Estimated by a model fitted to DFT

According to estimated r2SCAN, substitutional Sn on the N sublattice diffusing with a N vacancy in WC-type TaN has a diffusion barrier of 5.18 eV.